Machine-learning estimates for materials that may not exist.

| Formula | Theory | Density [g/cm³] |
|---|---|---|
| amorphous Si67Sc23Ta10 oxide | an ML model of a learned potential | 3.00 |
| SiAlTiMgOx glass (Si:Al:Ti:Mg = 64:13:13:10) | an ML model of a learned potential | 2.41 |
| amorphous Y46Si40Mn14 oxynitride with 11% N | an ML model of a learned potential | 4.06 |
| Ga–Ge–Te–Se glass (29 at.% Ga, 12 at.% Ge, 16 at.% Te and 43 at.% Se) | an ML model of a learned potential | 4.72 |